Co2PdIr5 (I4/mmm) by ML-r²SCAN → permittivity at 633 nm (ε1) -21.3
Co3Pt7Si4 (C2/m) by ML-r²SCAN → permittivity at 633 nm (ε1) 0.1